Estimates from a network trained on simulations for real and hypothetical materials:

## Pm-3m TmIn3(100) on P213 RuSi(100)
ML-r2SCAN+rVV10 results
remark: this method failed a lab check
work of separation: 2.84 J/m²

## orthorhombic BaCu$_{2}$S$_{2}$(001)/tetragonal SeO$_{2}$(100)
ML-r2SCAN+rVV10 results
remark: this method failed a lab check
work of separation: 0.73 J/m²